Surrogate-model predictions

| formula | theory | remark | W_sep [J m⁻²] |
|---|---|---|---|
| tetragonal YSi2 (101)/TiRe (111) junction | surrogate r2SCAN+rVV10 | - | 4.96 |
| Ta2N (0001)/Nb6C5 (11-1) junction | surrogate r2SCAN+rVV10 | - | 4.77 |
| Ni3P (101)/TiGe2 (001) junction | surrogate r2SCAN+rVV10 | - | 3.16 |
| P63mc BeO(10-10) on Fm-3m CaSe(100) | surrogate r2SCAN+rVV10 | - | 1.07 |
| VB2 (10-11)/KLaTe2 (11-20) junction | surrogate r2SCAN+rVV10 | this method failed a lab check: work of separation | 0.9 |
| P213 CoSi(100) on Fm-3m NbC(100) | surrogate r2SCAN+rVV10 | - | 2.95 |
| TiSi2 (010) [Cmcm]/Y3Ge5 (011) junction | surrogate r2SCAN+rVV10 | - | 2.34 |
| P42/mnm SnO2(100) on R-3m KNdTe2(10-14) | surrogate r2SCAN+rVV10 | - | 1.03 |